Q: What does ML-r2SCAN+rVV10 give for 1L-BiOBr/AuAl2(111)?
A: The rigid work of separation is 0.33 J m⁻².

Task: estimate the ML-HSE06 result for Y8Pd2Pt (C2/m, monoclinic).
Answer: predicted energy band gap 0.00 eV